Q: What does ML-r²SCAN give for Pt3Ni2 [I4/mmm]?
A: The resistivity at 300 K is 5.3 μΩ cm.